Crystal & Space group & System & Method & Remark & Result \\
\hline
W(110) on Ta-ended TaN(10−11) (tungsten carbide structure) & - & - & ML-r2SCAN+rVV10 & this method failed a lab check & work of separation 5.00 J/m2 \\
Ge11GaSe8S4 & P1 & (111) surface & ML-r²SCAN & - & surface energy 0.21 J/m2 \\
Lu$_{2}$O$_{3}$ (110) covered by rhombohedral MoS$_{2}$ (0001) & - & - & ML-r2SCAN+rVV10 with HSE06 band edges & - & valence band discontinuity ΔE$_{v}$ (positive if higher in MoS$_{2}$) 0.61 eV \\
Cs$_{2}$HgO$_{2}$ (001) with a CuAl$_{2}$ (110) overlayer & - & - & ML-r2SCAN+rVV10 with HSE06 band edges & this method failed a lab check & Φ$_{Bn}$ 2.59 eV \\